This document contains no calculations or measurements, only machine-learned estimates of what each named method would give. Some random noise has been added.

Using ML-predicted HSE06, we find that the binding energy for neutral pair from neutral constituents (positive = bound) for Co on Ti's site next to interstitial Cl in rutile TiO2 (P42/mnm) is 1.28 eV.
Within ML-predicted r²SCAN, the film-substrate work of separation (including relaxation, with the impurity remaining on the surface where it is more stable) for Rh (111) on Sr-terminated SrHfO3 (101) (orthorhombic perovskite type) with B at a coverage of 1/3 ML where the two meet (remark: not checked against measurements) comes to 2.3 J m-2.
Q: What is the ML-predicted HSE06 binding energy Eb (neutral pair from neutral constituents, isolated defects minus complex) for interstitial F next to interstitial Fe in HfO2 (Pca21)? A: 4.53 eV.
The ML-predicted r²SCAN value of the interface segregation energy (referenced to the dopant inside the semiconductor, negative if the best interface site attracts it) for Zn occupying one Si site in the interfacial region of Rh2Ge (Co2Si type)/SiGe (001) (remark: an idealized interface) is -1.2 eV.
We report the ML-predicted HSE06 pairing energy (positive means attraction) for neutral pair from neutral constituents for a Fe interstitial neighboring a Zr interstitial in MgO (magnesium oxide) as 4.6 eV.
According to ML-predicted r²SCAN, the interfacial work of separation for CuAu (101) on B-terminated NbB2 (0001) (aluminium diboride type) with N at an areal density of 9.0 nm^-2 where the two meet (remark: not checked against measurements) equals 0.1 J m-2.
Checked the ML-predicted r²SCAN relaxed separation work (lower of the values for leaving the impurity on the film or on the substrate) for the La (111)/Hf-terminated HfB2 (0001) (aluminium diboride type) interface with 11.8 atoms/nm² of O (remark: not checked against measurements) and got about 1.3 J m-2.
The E_bind (neutral pair from neutral constituents, positive means attraction) obtained with ML-predicted HSE06 for the (B_i–Al_i) defect complex in diamond-cubic germanium (Fd-3m) is about 2.44 eV.
ML-predicted HSE06 | a Nb–Nb defect pair (Nbᵢ–Nbᵢ) in monoclinic ZrO₂ (P2₁/c, No. 14) | pair binding energy (energy released on pairing) for neutral defects | about 0.0 eV
Density functional theory with ML-predicted r²SCAN+rVV10 puts the relaxed adhesion energy (work per area to split the interface, minimized over which surface keeps the impurity) for an overlayer of CuAu (101) on TaSi2 (11-21) (C40 type) with 8.7 atoms/nm² of F at the buried interface (remark: this method has passed no lab check, and failed one on pairs that react) at 0.45 J m-2.
In this work, the segregation energy for CaGe on Ge (001) with the B_Ge substitutional defect at the interface (remark: an idealized interface) at the ML-predicted r²SCAN level is 0.0 eV.
What does ML-predicted r²SCAN give for the work of separation of a layer of Pt (111) on a substrate of LiCl (110) (rock salt type) with 6.9 F atoms per square nanometre sandwiched between them (remark: not checked against measurements)? 0.68 J m-2.
